Machine-learning estimates, not calculations

A complex of a Hf substitutional on Ga and an As substitutional on N in hexagonal GaN was studied in ML-predicted HSE06, where its complex binding energy (isolated defects minus complex) for neutral pair from neutral constituents equals -0.17 eV.
C on Mg's site next to interstitial H in MgO (space group Fm-3m) was studied in ML-estimated HSE06, where its complex binding energy (isolated defects minus complex) for p-type limit, EF = Ev equals 0.78 eV.
Re on Al's site next to interstitial H in alpha-Al2O3 (space group R-3c) was studied in surrogate HSE06, where its complex binding energy (isolated defects minus complex) for Re(Al)′′ + H(i)′ -> (Re(Al)-H(i))′′′ equals 0.19 eV.
O on Se's site next to O on Se's site in 2H-WSe2 (space group P63/mmc) was studied in ML-HSE06, where its complex binding energy (isolated defects minus complex) for EF = Ev + Eg/2 equals 0.16 eV.
Within surrogate HSE06, Li on In's site next to Sn on In's site in bixbyite In2O3 (space group Ia-3) is found to have a complex binding energy (isolated defects minus complex) for Fermi level at the host's own trapped hole's level of -0.25 eV.
Within ML-HSE06, a complex of the Fe interstitial and the Cu interstitial in cubic Y2O3 is found to have a complex binding energy (isolated defects minus complex) for Cu(i)^{•} + Fe(i)^{×} -> (Cu(i)-Fe(i))^{•} of 0.4 eV.
Within surrogate HSE06, a complex of the Na interstitial and substitutional O in cubic diamond (C) is found to have a complex binding energy (isolated defects minus complex) for neutral pair from neutral constituents of 4.49 eV.
In on W's site next to interstitial Be in 2H-WS2 (space group P63/mmc) was studied in ML-predicted HSE06, where its complex binding energy (isolated defects minus complex) for EF = Ev + Eg/2 equals 1.98 eV.
A complex of the Na interstitial and the Cr interstitial in alpha-SnO was studied in ML-predicted HSE06, where its complex binding energy (isolated defects minus complex) for Cr(i)^{••} + Na(i)^{•} -> (Cr(i)-Na(i))^{•••} equals -0.22 eV.
Na on Hf's site next to Y on Hf's site in monoclinic HfO2 (space group P21/c) was studied in surrogate HSE06, where its complex binding energy (isolated defects minus complex) for Na(Hf)^{•} + Y(Hf)^{×} -> (Na(Hf)-Y(Hf))^{•} equals 0.65 eV.
As on C's site next to P on C's site in 3C-SiC (space group F-43m) was studied in surrogate HSE06, where its complex binding energy (isolated defects minus complex) for neutral pair from neutral constituents equals -0.5 eV.
A complex of an Y substitutional on Ge and a Sb substitutional on Ge in quartz-type GeO2 was studied in surrogate HSE06, where its complex binding energy (isolated defects minus complex) for neutral pair from neutral constituents equals 3.78 eV.
Within ML-predicted HSE06, a complex of an O self-interstitial and a Sr substitutional on Hf in monoclinic hafnium zirconium oxide HfZrO4 (space group Pc, #7) (long-range-ordered alloy) is found to have a complex binding energy (isolated defects minus complex) for Sr(Hf)′′ + O(i)^{×} -> (Sr(Hf)-O(i))′′ of 0.61 eV.
A complex of the Li interstitial and As on the Ga site in zinc-blende GaAs (space group F-43m, #216) was studied in estimated HSE06, where its complex binding energy (isolated defects minus complex) for n-type limit, EF = Ec equals 0.37 eV.
Ba on Zr's site next to Te on O's site in monoclinic ZrO2 (space group P21/c) was studied in ML-HSE06, where its complex binding energy (isolated defects minus complex) for Ba(Zr)′′ + Te(O)^{×} -> (Ba(Zr)-Te(O))′′ equals 0.84 eV.
Ga on Cu's site next to Sr on Cu's site in Cu2O (space group Pn-3m) was studied in estimated HSE06, where its complex binding energy (isolated defects minus complex) for Ga(Cu)^{×} + Sr(Cu)^{•} -> (Ga(Cu)-Sr(Cu))^{•} equals 0.27 eV.
Ca on La's site next to Hf on La's site in rhombohedral LaAlO3 (space group R-3c) was studied in estimated HSE06, where its complex binding energy (isolated defects minus complex) for Ca(La)^{•} + Hf(La)^{•} -> (Ca(La)-Hf(La))^{••} equals 0.15 eV.
Within ML-HSE06, a complex of the Li interstitial and substitutional Ag in diamond cubic Si is found to have a complex binding energy (isolated defects minus complex) for Ag(Si)′ + Li(i)^{•} -> (Ag(Si)-Li(i))^{×} of 0.85 eV.
Within ML-predicted HSE06, a complex of the Ni interstitial and the Co interstitial in zinc-blende BN is found to have a complex binding energy (isolated defects minus complex) for Co(i)^{•} + Ni(i)^{×} -> (Co(i)-Ni(i))^{•} of 0.76 eV.
A complex of the H interstitial and a Ti substitutional on Zn in zinc-blende ZnS (space group F-43m, #216) was studied in surrogate HSE06, where its complex binding energy (isolated defects minus complex) for Ti(Zn)^{•} + H(i)^{•} -> (Ti(Zn)-H(i))^{••} equals -0.3 eV.
Ga on Cd's site next to Hf on Cd's site in zinc-blende CdTe (space group F-43m) was studied in surrogate HSE06, where its complex binding energy (isolated defects minus complex) for Ga(Cd)^{•} + Hf(Cd)^{×} -> (Ga(Cd)-Hf(Cd))^{•} equals 0.09 eV.
Within ML-estimated HSE06, a complex of the F interstitial and a P substitutional on O in low quartz (SiO2) is found to have a complex binding energy (isolated defects minus complex) for neutral pair from neutral constituents of 3.97 eV.
Within ML-estimated HSE06, a complex of an Y substitutional on La and a Li substitutional on La in hexagonal La2O3 is found to have a complex binding energy (isolated defects minus complex) for neutral pair from neutral constituents of 0.36 eV.
Within ML-predicted HSE06, P on O's site next to a vacancy of Zn in wurtzite ZnO (space group P63mc) is found to have a complex binding energy (isolated defects minus complex) for P(O)^{•••} + Vac(Zn)^{×} -> (P(O)-Vac(Zn))^{•••} of 6 eV.
A complex of a Sn substitutional on Si and a Nb substitutional on Si in β-Si3N4 was studied in ML-predicted HSE06, where its complex binding energy (isolated defects minus complex) for n-type limit, EF = Ec equals -0.39 eV.
A complex of a S substitutional on O and a Re substitutional on Be in bromellite (BeO) was studied in estimated HSE06, where its complex binding energy (isolated defects minus complex) for neutral pair from neutral constituents equals 0.94 eV.
Within estimated HSE06, Zn on Si's site next to interstitial F in HfSiO4 (space group I41/amd) is found to have a complex binding energy (isolated defects minus complex) for Zn(Si)^{•} + F(i)^{•} -> (Zn(Si)-F(i))^{••} of 0.56 eV.
C on Ce's site next to Mg on Ce's site in ceria (CeO2) (space group Fm-3m) was studied in ML-estimated HSE06, where its complex binding energy (isolated defects minus complex) for neutral pair from neutral constituents equals 1.2 eV.
A complex of an Y substitutional on Ga and an In substitutional on Ga in β-Ga2O3 (space group C2/m, #12) was studied in surrogate HSE06, where its complex binding energy (isolated defects minus complex) for In(Ga)^{×} + Y(Ga)^{×} -> (In(Ga)-Y(Ga))^{×} equals -0.02 eV.
A complex of a Zr substitutional on Zn and a Be substitutional on In in monoclinic indium gallium zinc oxide InGaZnO4 (space group P2/m, #10) (long-range-ordered alloy) was studied in ML-estimated HSE06, where its complex binding energy (isolated defects minus complex) for Be(In)′ + Zr(Zn)^{••} -> (Be(In)-Zr(Zn))^{•} equals 0.86 eV.
A complex of a Hf substitutional on Mo and an As substitutional on S in 2H-MoS2 was studied in ML-HSE06, where its complex binding energy (isolated defects minus complex) for As(S)^{×} + Hf(Mo)′ -> (As(S)-Hf(Mo))′ equals 0.33 eV.
Within ML-estimated HSE06, a complex of a Se substitutional on N and a Fe substitutional on Al in wurtzite AlN (space group P63mc, #186) is found to have a complex binding energy (isolated defects minus complex) for Fe(Al)^{•} + Se(N)^{•} -> (Fe(Al)-Se(N))^{••} of 0.08 eV.